Machine-learning estimates, not calculations

With ML-predicted r2SCAN+rVV10, we obtain for a MgRh2O4 (110) (Fd-3m)/cadmium selenide (110) (F-43m) junction a work of separation of 1.7 J/m².

Calculations on a palladium (111) (Fm-3m)/chromium aluminum carbide (0001) (P6_3/mmc) junction with ML-predicted r2SCAN+rVV10 yield a work of separation of 6.1 J/m².

Calculations on C2/m TaAs2(20-1) on P42/mnm MoO2(001) with ML-predicted r2SCAN+rVV10 yield a work of separation of 1.7 J/m².

With ML-predicted r2SCAN+rVV10, we obtain for a ScAuSn (110) (F-43m)/chromium disilicide (10-10) (P6_222) junction a work of separation of 3.2 J/m².

Calculations on a titanium trisulfide (001) (P2_1/m)/platinum diarsenide (110) (Pa-3) junction with ML-predicted r2SCAN+rVV10 yield a work of separation of 0.5 J/m².

With ML-predicted r2SCAN+rVV10, we obtain for a platinum tetrafluoride (010) (Fdd2)/Mg2PN3 (100) (Cmc2_1) junction a work of separation of 2 J/m².

With ML-predicted r2SCAN+rVV10, we obtain for a Mo3Ga (110) (Pm-3n)/sodium (100) (Im-3m) junction a work of separation of 1.6 J/m².

With ML-predicted r2SCAN+rVV10, we obtain for a Nb5Se4 (110) (I4/m)/PdGa (110) (P2_13) junction a work of separation of 1.3 J/m².

Calculations on a zirconia (001) (P4_2/nmc)/calcium metaantimonate (10-12) (P-31m) junction with ML-predicted r2SCAN+rVV10 yield a work of separation of 1.6 J/m².

Calculations on a praseodymium hexaboride (111) (Pm-3m)/hafnium diselenide (0001) (P-3m1) junction with ML-predicted r2SCAN+rVV10 (remark: this method failed a lab check: work of separation) yield a work of separation of 0.4 J/m².

With ML-predicted r2SCAN+rVV10, we obtain for Fm-3m NdTe(100) on P63mc MgTe(10-10) (remark: this method failed a lab check: work of separation) a work of separation of 0.5 J/m².

With ML-predicted r2SCAN+rVV10, we obtain for a Pd3Sn (100) (Pm-3m)/lanthanum copper oxysulfide (001) (P4/nmm) junction (remark: this method failed a lab check: work of separation) a work of separation of 2.5 J/m².

With ML-predicted r2SCAN+rVV10, we obtain for Pm-3m NiAl(110) on Cmcm CaPtO3(010) (remark: this method failed a lab check: work of separation) a work of separation of 2.9 J/m².

Calculations on a hafnium (10-11) (P6_3/mmc)/chrome carbide (001) (Pnma) junction with ML-predicted r2SCAN+rVV10 yield a work of separation of 4.7 J/m².

With ML-predicted r2SCAN+rVV10, we obtain for a palladium (110) (Fm-3m)/nickel carbide (01-12) (R-3c) junction a work of separation of 3.9 J/m².

With ML-predicted r2SCAN+rVV10, we obtain for a vanadium (110) (Im-3m)/beryllium oxide (10-10) (P6_3mc) junction (remark: this method failed a lab check: work of separation) a work of separation of 1.6 J/m².

Calculations on a ruthenium (10-11) (P6_3/mmc)/Pt3Si (110) (C2/m) junction with ML-predicted r2SCAN+rVV10 yield a work of separation of 4.6 J/m².

Calculations on a palladium (110) (Fm-3m)/indium arsenide (110) (F-43m) junction with ML-predicted r2SCAN+rVV10 (remark: this method failed a lab check: work of separation) yield a work of separation of 2.6 J/m².

With ML-predicted r2SCAN+rVV10, we obtain for a tantalum disulfide (0001) (P6_3/mmc)/PZT 50/50 (100) (I4mm) [perovskite (110)] junction (remark: this method failed a lab check: work of separation) a work of separation of 0.6 J/m².

Calculations on a Hf3AlN (010) (Cmcm)/OsAl2 (101) (I4/mmm) junction with ML-predicted r2SCAN+rVV10 (remark: this method failed a lab check: work of separation) yield a work of separation of 5.2 J/m².

With ML-predicted r2SCAN+rVV10, we obtain for a copper monotelluride (001) (Pmmn)/tellurium (10-10) (P3_121) junction (remark: this method failed a lab check: work of separation) a work of separation of 0.3 J/m².

Calculations on a LaRh2 (111) (Fd-3m)/TmIn3 (111) (Pm-3m) junction with ML-predicted r2SCAN+rVV10 yield a work of separation of 2.5 J/m².

With ML-predicted r2SCAN+rVV10, we obtain for a strontium cyanamide (01-12) (R-3m)/cadmium germanium arsenide (100) (I-42d) junction a work of separation of 0.6 J/m².

With ML-predicted r2SCAN+rVV10, we obtain for a tungsten (100) (Im-3m)/indium arsenide (100) (F-43m) junction (remark: this method failed a lab check: work of separation) a work of separation of 3.4 J/m².

Calculations on a titanium dioxide (100) (P4_2/mnm)/cesium auride (100) (Pm-3m) junction with ML-predicted r2SCAN+rVV10 yield a work of separation of 0.5 J/m².

Calculations on a magnesium (10-11) (P6_3/mmc)/TaRu (111) (P4/mmm) junction with ML-predicted r2SCAN+rVV10 yield a work of separation of 3.2 J/m².

Calculations on a dimolybdenum carbide (010) (Pbcn)/ditungsten boride (211) (I4/mcm) junction with ML-predicted r2SCAN+rVV10 yield a work of separation of 5.3 J/m².

Calculations on a boron nitride (100) (F-43m)/calcium sulfide (100) (Fm-3m) junction with ML-predicted r2SCAN+rVV10 yield a work of separation of 0.8 J/m².

With ML-predicted r2SCAN+rVV10, we obtain for a K3OI (110) (Pm-3m)/indium niobate (110) (P2/c) junction a work of separation of 0.6 J/m².

With ML-predicted r2SCAN+rVV10, we obtain for Fm-3m Cu(111) on Cmcm Zr3AlN(021) a work of separation of 3.5 J/m².

Calculations on a zirconium (10-11) (P6_3/mmc)/zinc fluoride (101) (P4_2/mnm) junction with ML-predicted r2SCAN+rVV10 (remark: this method failed a lab check: work of separation) yield a work of separation of 3.1 J/m².

With ML-predicted r2SCAN+rVV10, we obtain for a germanium selenide (001) (Pnma)/sodium chloride (100) (Fm-3m) junction a work of separation of 0.2 J/m².